ML-HSE06 hybrid DFT gives the (20-3) surface of LiN3 (C2/m) (from the bulk band edges) an ionization potential of 6.68 eV.
ML-r2SCAN meta-GGA gives a (51-1)-oriented surface of O4 Ta1 Y1 (C2/c, No. 15) (from the bulk band edges) an ionization potential of 7.57 eV.
ML-HSE06 hybrid DFT gives the (010) surface of BaGeB2S6 (P1) (from the bulk band edges) an ionization potential of 6.46 eV.
ML-r2SCAN meta-GGA gives a (11-1)-oriented surface of F5 Ir1 Sr1 (C2/c, No. 15) (from the bulk band edges) an ionization potential of 5.59 eV.